Approximate values from a learned model for possibly hypothetical materials (not first-principles results).

Sr5GeTe6 (#12) / ML-r2SCAN+rVV10 / m_e*: 0.38 m0
bismuth tin fluoride BiSnF7 (#4) / ML-r²SCAN / m_e*: 0.88 m0
lithium copper iodide LiCu5I6 (#5) / ML-r2SCAN+rVV10 / m_e*: 0.253 m0
Sr2EuAs2O8 (#166) / ML-r²SCAN / m_e*: 0.41 m0